Calculated results with some random noise added

Q: What does approximate DFT-r2SCAN give for La migration by the interstitial mechanism in SiC in P63mc (4H, charge +3)?
A: The migration energy in the (0 0 1) plane is 2.68 eV.

Q: What does approximate DFT-HSE06 give for a nearest-neighbor Mg_Ga–In_Ga pair in monoclinic gallium oxide?
A: The (0/-) charge transition level below the CBM is 3.51 eV.